Machine-learning estimates, not calculations

ML-predicted r2SCAN+rVV10 run on tantalum(100)/iron palladium (101) junction finished: work of separation per unit area = 3.97 J/m2
ML-predicted r2SCAN+rVV10 run on TiRu(110)/tetragonal zirconia(100) junction (remark: this method failed a lab check: work of separation) finished: work of separation per unit area = 2.15 J/m2
ML-predicted r2SCAN+rVV10 run on Pnma BaCO3(101) on P42/nmc ZrO2(001) finished: work of separation per unit area = 0.81 J/m2
ML-predicted r2SCAN+rVV10 run on Cmcm NiB(111) on Fm-3m ScAs(100) finished: work of separation per unit area = 1.46 J/m2
ML-predicted r2SCAN+rVV10 run on I4/mcm Ni2B(211) on P63/mmc Ti3Al(10-10) finished: work of separation per unit area = 4.78 J/m2
ML-predicted r2SCAN+rVV10 run on niobium diarsenide (001)/MgPdF₆(01-12) junction (remark: this method failed a lab check: work of separation) finished: work of separation per unit area = 4.68 J/m2
ML-predicted r2SCAN+rVV10 run on terbium monotelluride (100)/cubic carbon(111) junction (remark: this method failed a lab check: work of separation) finished: work of separation per unit area = 2.97 J/m2
ML-predicted r2SCAN+rVV10 run on ZrW₂(110)/copper aluminum diselenide (110) junction (remark: this method failed a lab check: work of separation) finished: work of separation per unit area = 2.93 J/m2
ML-predicted r2SCAN+rVV10 run on YRh₂(110)/NdMg₂(111) junction finished: work of separation per unit area = 3.2 J/m2
ML-predicted r2SCAN+rVV10 run on phosphorus pentoxide (100)/silver hexafluoroantimonate (110) junction finished: work of separation per unit area = 0.32 J/m2
ML-predicted r2SCAN+rVV10 run on Cs₂HgO₂(101)/CaMg₂Sb₂(0001) junction finished: work of separation per unit area = 0.79 J/m2
ML-predicted r2SCAN+rVV10 run on P-3m1 TiSe2(0001) on Fm-3m Ir(100) finished: work of separation per unit area = 1.77 J/m2
ML-predicted r2SCAN+rVV10 run on lithium(111)/NbIr(101) junction finished: work of separation per unit area = 2.19 J/m2
ML-predicted r2SCAN+rVV10 run on indium(101) coating on lanthanum oxyorthosilicate (100) (remark: this method failed a lab check: a work of adhesion's change between two substrates) finished: interface separation energy = 0.73 J/m2
ML-predicted r2SCAN+rVV10 run on AlTi₄N₃(0001)/rhombohedral alumina(0001) junction (remark: this method failed a lab check: work of separation) finished: work of separation per unit area = 1.64 J/m2
ML-predicted r2SCAN+rVV10 run on PtSb(10-10)/RbSmS₂(0001) junction (remark: this method failed a lab check: work of separation) finished: work of separation per unit area = 0.29 J/m2